At the ML-HSE06+SOC level, the junction between AlAs1−xSbx (x = 0.1875) and AlAs1−xSbx (x = 0.8125), pseudomorphic on Ge(110) (remark: this method failed a lab check) shows a conduction-band edge of AlAs0.1875Sb0.8125 above that of AlAs0.8125Sb0.1875 of -0.1 eV.